Surrogate-model predictions

{"compound": "R3̄c TeO₃(011̄2) on top of Fm3̄m ZrO₂(111)", "method": "estimated r2SCAN+rVV10", "work of separation (WoS) [J/m^2]": 1.28}
{"compound": "Cmcm ZrSi₂(010) on top of Fm3̄m TiN(100)", "method": "estimated r2SCAN+rVV10", "work of separation (WoS) [J/m^2]": 1.95}
{"compound": "P4/mmm Sr₂Nb₅O₉(001) on top of P4/mmm NbRu(110)", "method": "estimated r2SCAN+rVV10", "work of separation (WoS) [J/m^2]": 2.58}
{"compound": "Pm3̄m TbZn(110) on top of R3̄c Ga₂O₃(011̄2)", "method": "estimated r2SCAN+rVV10", "remark": "this method failed a lab check: work of separation", "work of separation (WoS) [J/m^2]": 2.49}
{"compound": "P4/mmm TiAlN₂(110) [rock salt (100)] on top of F4̄3m AlAs(110)", "method": "estimated r2SCAN+rVV10", "remark": "this method failed a lab check: work of separation", "work of separation (WoS) [J/m^2]": 0.77}
{"compound": "P3121 GeO2(10-10) on R-3c Ga2O3(0001)", "method": "estimated r2SCAN+rVV10", "work of separation (WoS) [J/m^2]": 1.61}
{"compound": "P6₃/mmc NbSe₂(0001) on top of Im3̄m Mo(111)", "method": "estimated r2SCAN+rVV10", "work of separation (WoS) [J/m^2]": 2.36}
{"compound": "I4/mcm Zr₂Ni(101) on top of P6/mmm CoSn(101̄0)", "method": "estimated r2SCAN+rVV10", "work of separation (WoS) [J/m^2]": 3.43}
{"compound": "P4/mmm PdHg(101) on Pbam Ru5Si3(100)", "method": "estimated r2SCAN+rVV10", "work of separation (WoS) [J/m^2]": 2.84}
{"compound": "P-3m1 TiTe2(0001) on Pnnm Zr2Se(010)", "method": "estimated r2SCAN+rVV10", "work of separation (WoS) [J/m^2]": 1.5}
{"compound": "I4/mcm CoSn₂(100) on top of P6₃mc GaN(101̄0)", "method": "estimated r2SCAN+rVV10", "remark": "this method failed a lab check: work of separation", "work of separation (WoS) [J/m^2]": 1.23}
{"compound": "P4₂/mnm Ti₂N(110) on top of Fm3̄m SrF₂(111)", "method": "estimated r2SCAN+rVV10", "remark": "this method failed a lab check: work of separation", "work of separation (WoS) [J/m^2]": 1.1}
{"compound": "I4/mcm Zr₂Si(211) on top of Pmmn TaNi₃(100)", "method": "estimated r2SCAN+rVV10", "work of separation (WoS) [J/m^2]": 4.06}
{"compound": "Fd3̄m LaRh₂(110) on top of C222₁ Y₃TaO₇(100)", "method": "estimated r2SCAN+rVV10", "remark": "this method failed a lab check: work of separation", "work of separation (WoS) [J/m^2]": 2.38}
{"compound": "R-3m CsICl2(11-20) on Cmm2 V2MoO8(010)", "method": "estimated r2SCAN+rVV10", "work of separation (WoS) [J/m^2]": 0.4}
{"compound": "I4/mmm TiAl3(101) on Fm-3m LaBi(100)", "method": "estimated r2SCAN+rVV10", "work of separation (WoS) [J/m^2]": 1.52}
{"compound": "P4/mmm CoPt(001) on top of P4/mmm K₂PtCl₄(001)", "method": "estimated r2SCAN+rVV10", "remark": "this method failed a lab check: work of separation", "work of separation (WoS) [J/m^2]": 0.16}
{"compound": "Pm3̄m ThRh₃(100) on top of I4/mmm NbPd₃(001)", "method": "estimated r2SCAN+rVV10", "work of separation (WoS) [J/m^2]": 6.85}
{"compound": "Fm-3m Ag(110) on Im-3m Cs(110)", "method": "estimated r2SCAN+rVV10", "work of separation (WoS) [J/m^2]": 0.79}
{"compound": "I4/m Ti5Se4(100) on P-62m Pd2Ge(10-10)", "method": "estimated r2SCAN+rVV10", "work of separation (WoS) [J/m^2]": 1.31}
{"compound": "P2₁3 ZrOS(110) on top of R3c BiFeO₃(112̄0)", "method": "estimated r2SCAN+rVV10", "work of separation (WoS) [J/m^2]": 1.9}
{"compound": "Pm3̄m ScPt(110) on top of R3̄m RbHoO₂(0001)", "method": "estimated r2SCAN+rVV10", "remark": "this method failed a lab check: work of separation", "work of separation (WoS) [J/m^2]": 0.35}
{"compound": "I4̄ ZnIn₂Se₄(100) on top of P4/nmm AgLaOS(001)", "method": "estimated r2SCAN+rVV10", "work of separation (WoS) [J/m^2]": 0.64}
{"compound": "Pm3̄m MgPd(100) on top of Fm3̄m RbF(100)", "method": "estimated r2SCAN+rVV10", "remark": "this method failed a lab check: work of separation", "work of separation (WoS) [J/m^2]": 0.4}
{"compound": "Pm3̄m ScRh₃(100) on top of Fm3̄m K₂Te(110)", "method": "estimated r2SCAN+rVV10", "remark": "this method failed a lab check: work of separation", "work of separation (WoS) [J/m^2]": 1.3}
{"compound": "Ag(111) on Li2CO3(001) (zabuyelite structure)", "method": "estimated r2SCAN+rVV10", "remark": "this method failed a lab check: a work of adhesion's change between two substrates", "interfacial cleavage energy [J/m^2]": 0.42}
{"compound": "Fm3̄m NaCl(100) on top of R3̄m RbLaS₂(101̄4)", "method": "estimated r2SCAN+rVV10", "work of separation (WoS) [J/m^2]": 0.34}
{"compound": "Pnma Ca2Ge(100) on R-3c Ga2O3(0001)", "method": "estimated r2SCAN+rVV10", "work of separation (WoS) [J/m^2]": 2.53}
{"compound": "Pm3̄n Nb₃Sn(111) on top of Fddd TiSi₂(010)", "method": "estimated r2SCAN+rVV10", "work of separation (WoS) [J/m^2]": 3.68}
{"compound": "Fm3̄m Li₂Te(111) on top of Fd3̄m Ge(100)", "method": "estimated r2SCAN+rVV10", "work of separation (WoS) [J/m^2]": 0.52}
{"compound": "Fm-3m Ca(111) on P42/mnm MoO2(100)", "method": "estimated r2SCAN+rVV10", "work of separation (WoS) [J/m^2]": 2.94}
{"compound": "P3̄m1 SrMg₂Sb₂(101̄1) on top of Fm3̄m CaTe(100)", "method": "estimated r2SCAN+rVV10", "work of separation (WoS) [J/m^2]": 0.67}